Machine-learning estimates, not calculations

I-43m Pd16S7(110) grown on R-3m PtCoO2(0001) / ML-r²SCAN+rVV10 / ideal work of separation 4.24 J m-2
P6_222 TaGe2(10-11) grown on R-3m RbLaO2(10-14) / ML-r²SCAN+rVV10 (remark: this method failed a lab check: work of separation) / ideal work of separation 1.09 J m-2